Surrogate-model predictions

1. Cmcm KCuO2(110) on I-42d MgSiAs2(100): ML-r2SCAN+rVV10 work of separation per unit area 1.23 J m-2
2. P-3m1 TiS2(0001) on F-43m InAs(110): ML-r2SCAN+rVV10 work of separation per unit area 0.36 J m-2
3. cubic LiGa(111)/cubic YMg(110): ML-r2SCAN+rVV10 work of separation per unit area 1.37 J m-2
4. hexagonal manganese arsenide (10-10)/rhombohedral zinc hexafluorostannate (01-12): ML-r2SCAN+rVV10 (remark: this method failed a lab check: work of separation) work of separation per unit area 0.58 J m-2